Estimates for ideal, clean interfaces

estimated r²SCAN+rVV10 gives YB12(110) on top of TiRe(110) a work of separation of 5.62 J/m². estimated r²SCAN+rVV10 gives Pd7Se4(110) on top of CrSb(10-10) a work of separation of 1.95 J/m². estimated r²SCAN+rVV10 gives Cs(110) on top of MoSi2(001) a work of separation of 0.99 J/m². estimated r²SCAN+rVV10 predicts that P-43m Cu3VSe4(110) on P63mc GaN(11-20) has a work of separation of 0.88 J/m². estimated r²SCAN+rVV10 gives TiB2(10-12) on top of Al(100) a work of separation of 3.14 J/m². estimated r²SCAN+rVV10 gives TmIn3(100) on top of YGe3(010) a work of separation of 2.15 J/m². estimated r²SCAN+rVV10 gives BaNb2O6(010) on top of Cu3VS4(110) a work of separation of 0.66 J/m². estimated r²SCAN+rVV10 predicts that IrSi(010) on top of Pd2Si(0001) has a work of separation of 3.15 J/m². estimated r²SCAN+rVV10 gives ZrB2(11-20) on top of LiCl(100) (remark: this method failed a lab check: work of separation) a work of separation of 0.96 J/m². estimated r²SCAN+rVV10 predicts that ScB12(111) on top of CaHCl(001) (remark: this method failed a lab check: work of separation) has a work of separation of 0.32 J/m². estimated r²SCAN+rVV10 predicts that TlBiS2(01-12) on top of As2S3(010) has a work of separation of 0.33 J/m². estimated r²SCAN+rVV10 gives FePt(001) on top of Be(0001) a work of separation of 4.52 J/m². estimated r²SCAN+rVV10 predicts that Hf2S(10-12) on top of LaTe(100) has a work of separation of 1.6 J/m². estimated r²SCAN+rVV10 predicts that F-43m InP(100) on P42/nmc ZrO2(001) has a work of separation of 0.59 J/m². estimated r²SCAN+rVV10 gives P21/c Bi2O3(10-1) on I4/mmm Sr2TiO4(001) a work of separation of 0.58 J/m². estimated r²SCAN+rVV10 predicts that Ti2N(110) on top of Na2PtO2(011) (remark: this method failed a lab check: work of separation) has a work of separation of 1.61 J/m².